# A fitted model's guesses for real and hypothetical materials (not first-principles results)

Calculations on RbTlGa2Cl8 in I-4 with ML-r²SCAN shifted to the HSE06 gap yield a refractive index n (λ → ∞) of 1.74. With ML-r²SCAN+rVV10 shifted to the HSE06 gap, we obtain for C12H8BrCl3N2O3 in P-1 a refractive index n (λ → ∞) of 1.82. With ML-r²SCAN+rVV10 shifted to the HSE06 gap, we obtain for C4H14N2O6P2Zn2 in P2_1/c a refractive index n (λ → ∞) of 1.595. Calculations on Ca1 Mn3 O14 V4 in P2_1/c with ML-r²SCAN+U shifted to the HSE06 gap yield a refractive index n (λ → ∞) of 2.19. Calculations on Mn1 O8 Pb1 Se2 in C2/m with ML-r²SCAN+U shifted to the HSE06 gap yield a refractive index n (λ → ∞) of 1.84. Calculations on F1 O7 Zr3 in Amm2 with ML-r²SCAN+U shifted to the HSE06 gap yield a refractive index n (λ → ∞) of 2.08. With ML-r²SCAN shifted to the HSE06 gap, we obtain for Ag3Bi(PO4)2 in P212121 a refractive index n (λ → ∞) of 1.93. With ML-r²SCAN+rVV10 shifted to the HSE06 gap, we obtain for Ac3 Ce1 K4 S8 in P-1 a refractive index n (λ → ∞) of 1.94. Calculations on TlY(SbO4)2 in I-4m2 with ML-r²SCAN shifted to the HSE06 gap yield a refractive index n (λ → ∞) of 2.01. Calculations on Ca1 Ce1 Cl8 Li2 in P-1 with ML-r²SCAN+rVV10 shifted to the HSE06 gap yield a refractive index n (λ → ∞) of 1.79. Calculations on Cl6 K1 Mn1 Rb1 Zn1 in P2_1/c with ML-r²SCAN+U+rVV10 shifted to the HSE06 gap yield a refractive index n (λ → ∞) of 1.70. Calculations on F1 Ge4 Na5 O16 Tb4 in I-4 with ML-r²SCAN shifted to the HSE06 gap yield a refractive index n (λ → ∞) of 1.74.